Surrogate-model predictions for possibly hypothetical materials (not calculations):

La2ZnNiS6 (P-1), (011) surface / ML-r²SCAN+rVV10 / ionization energy: 5.56 eV